Estimates, from a fitted model

# ML-estimated fundamental band gap [eV]; ML-estimated thermal conductivity κ [W/(m K)]
Zn0.9Ga0.1O [P6_3mc]: 3.34, 15.6
Mg3As0.4P1.6: 1.58, 3.59
Ga5.187Cu1.222Se7.561O0.03: 1.78, 2.72
MnH2As2O7: 3.77, 2.22
Ag2BeSnS4: 2.29, 0.87
KSn0.7Ge0.3I3: 1.47, 0.321
Lu0.12Er0.88VO4: 3.72, 6.7
YO6 [Pm-3m]: 1.95, 2.08
NaSm2Ag3Te5: 1.08, 0.59
Yb2W3S12 [Pba2]: 1.71, 2.28
Ti0.939P0.089O1.6762C0.2958: 1.75, 2.98
GdV2Te3Bi3S8: 0.53, 0.61
AsPbBrO2 [I4/mmm]: 2.96, 0.87
Li2ZrTeO5.4S0.6: 3.87, 1.67
AsPPd0.9Ir0.1 [Cc]: 0.45, 7.2
Al0.26In0.74N [P6_3mc]: 1.82, 24.8
YAgSnS4: 1.65, 1.21
Li0.8Zn0.2Ge1.75Ga0.25N3: 3.57, 13.1
K4TiS4 [F-43c]: 2.74, 1.28
Cs2CeCuP2O9: 2.56, 1.98
Rb2In3CuTe6: 1.19, 0.60
Na0.12Li1.88Se [Fm-3m]: 3.74, 3.84
Ag0.15Cu0.85AuSe4: 0.56, 1.40
AgB12: 1.57, 48.5
Zn1.1Ga1.53Cu0.27Ge0.1O4: 3.35, 4.78
Cs2SnI3.04F2.96: 1.84, 0.58
LiO2N: 3.13, 2.54
SrBa0.3Cu0.7SeF: 2.71, 1.47
LuTmCuSe3: 1.58, 1.17
Sc3S3N: 2.11, 4.29
Li2MnSi2Se6: 2.47, 1.59
CeOBi0.2Sb0.8Se2: 0.51, 0.69